Estimates from a network trained on simulations for known or invented materials (not first-principles results)

Compound, Symmetry, System, Method, Remark, Result
Cu2Ga2SeS3, C2, Co on Ga's site, ML-r²SCAN with HSE06 band edges, further charges may be stable, trap level E_t − E_v (0/1−) 0.5 eV
amorphous (B2O3)0.56(Ga2O3)0.36(Y2O3)0.08, -, -, ML-r²SCAN+rVV10, a learned potential made the glass, formation energy per atom (E_form) -2.4 eV per atom
tetragonal ZnP2(001)/rhombohedral Y6WO12(01-12) junction, -, -, ML-r²SCAN+rVV10 with HSE06 band edges, -, valence band offset (ZnP2 relative to Y6WO12) 2.4 eV
rhombohedral CaPdF6(01-12)/cubic C(111) junction, -, -, ML-r²SCAN+rVV10 with HSE06 band edges, -, valence band offset (CaPdF6 relative to C) -1.5 eV
cubic TaC(100) on top of hexagonal GaN(11-20), -, -, ML-r²SCAN+rVV10, this method failed a lab check, work of separation (WoS) 1.8 J m-2
amorphous (SiO2)0.42(SnO2)0.35(GeO2)0.23, -, -, ML-DFT (r2SCAN), a learned potential made the glass, static dielectric constant ε_0 7.3
K2(NH3)H2, "Cm, monoclinic", point defect N_{i}, ML-hybrid DFT (HSE06), further charges may be stable, trap level E_t − E_v (0/1−) 3.0 eV
P4/mmm MnGa(101) on P2/c MgWO4(110), -, -, ML-r²SCAN+rVV10, this method failed a lab check, work of separation (WoS) 0.8 J m-2
amorphous Ga35Se65, -, -, ML-r²SCAN+rVV10, a learned potential made the glass, Young modulus 31 GPa
CsRb4CoNi3Cl13, "P21, monoclinic", -, ML-r²SCAN+U+rVV10 and HSE06, -, static k value 6.0
Ag4TiTe4, P-43m, -, ML-DD-r²SCANH with spin-orbit coupling, -, predicted bandgap energy 1.7 eV
MgAlC, "R-3m, rhombohedral", -, ML-r²SCAN+rVV10, -, E_form -0.1 eV per atom
Fe2Al3Te3(0001) surface, "R-3, rhombohedral", -, ML-DFT (r2SCAN), -, surface energy 0.1 J m-2
TeF, "P-1, triclinic", -, ML-r²SCAN+rVV10, -, E_form -1.3 eV per atom
Ba3Ga2O6, P21/c, (111) surface, ML-DFT (r2SCAN), -, E_vac − E_VBM 4.2 eV
Mg31SnO32, "Pm-3m, cubic", -, "ML-r²SCAN+rVV10, averaged at 300 K", -, direction-averaged hole mass 2.9 m_0